Estimates from a network trained on simulations:

Formula; Space group; Case; Functional; Remark; Result
Sr4CaSi2; Pmc21; -; ML-r2SCAN; -; mean linear thermal expansion at 300 K 15.7 ppm/K
Ba3Mo2As4; F-43m; neutral Mo vacancy, Mo-rich; ML-r2SCAN+rVV10; -; formation energy 0.67 eV
monolayer h-BN on Td-WTe2; -; -; ML-r2SCAN+rVV10 with HSE06 band edges; this method failed a lab check; electron barrier 3.49 eV
LaSi3O2; P-3m1; -; ML-HSE06; -; estimated band gap 1.31 eV
AgGa5S8; F-43m; Mg replacing Ga; ML-DD-RSH-CAM; further charges may be stable; transition level above valence band (0/-1) 0.18 eV
amorphous SiO2/HfO2 stack with an oxide layer whose cations are 75% scandium and 25% bismuth; -; -; ML-r2SCAN; "a learned potential made the glass; this method failed a lab check; the HfO2 is largely crystalline"; threshold shift -0.307 V
Th7Mg2ZnCo3; Cc; (13-3) surface; ML-r2SCAN; -; work function 3.27 eV
fcc Ag; -; isolated Bi solute atom; ML-r2SCAN; -; heat of solution from its element 0.58 eV
orthorhombic perovskite CaRuO3; -; (010) facet; ML-r2SCAN; -; adsorption energy of H by r2SCAN -0.93 eV
amorphous SiO2/HfO2 stack with an oxide layer whose cations are 50% indium and 50% rubidium; -; -; ML-r2SCAN; "a learned potential made the glass; this method failed a lab check; the HfO2 is largely crystalline"; threshold shift -1.204 V
Ca6MnGa2Se3S7; P1; -; ML-r2SCAN; -; formation energy -1.80 eV/atom
CaTa2O6; Pbcn; (121) facet; ML-r2SCAN; -; ionization potential 7.22 eV